the orthorhombic TaSc4Ga (001) surface [Cmmm] was studied in ML-r2SCAN meta-GGA, where its surface formation energy equals 1.4 J m⁻².

Within ML-r2SCAN meta-GGA, orthorhombic CsMgAl2As3 [Ama2] is found to have a B0 of 42 GPa.

Within ML-r2SCAN+rVV10 with HSE06 band edges, the F-43m CdTe (100)/Pnnm InS (010) interface is found to have a barrier height for holes going from CdTe to InS of 0.4 eV.

rhombohedral Sc2Ga8Sn3Ge2Te22 [R3m] (at 300 kelvin) was studied in ML-r2SCAN+rVV10, where its lattice thermal conductivity κ_pure of isotopically pure material equals 1.0 W/(m K).

monoclinic YAu3S3 [P2/c] was studied in ML-r2SCAN meta-GGA, where its CBM effective mass equals 0.5 m_0.

TiAl(101) on Ta-ended Ta2N(0001) (ε-Fe2N structure) was studied in ML-r2SCAN+rVV10 (remark: this method failed a lab check), where its interfacial work of separation equals 4.8 J m⁻².

Within ML-r2SCAN meta-GGA, the (01-12) surface of K3Cu(CN)4 [R3c] is found to have a surface formation energy of 0.2 J m⁻².

CaSrV4N8 [P-31m] was studied in ML-r2SCAN meta-GGA, where its average LTC at 300 K excluding isotope scattering, from r2SCAN Boltzmann transport calculations equals 6 W/(m K).